Surrogate-model predictions

formula & functional & W_sep [J m⁻²] \\
\hline
cubic SrO(100) with a rhombohedral Sb2Te3(0001) overlayer & ML-predicted r2SCAN+rVV10 & 0.38 \\
cubic SrTl(110) with an orthorhombic Ir2Si(100) overlayer & ML-predicted r2SCAN+rVV10 & 2.94 \\
cubic BaF2(111) with a cubic Rb2Te(111) overlayer & ML-predicted r2SCAN+rVV10 & 0.17 \\
rhombohedral HgIn(10-14) with a cubic LaH2(110) overlayer & ML-predicted r2SCAN+rVV10 & 1.48 \\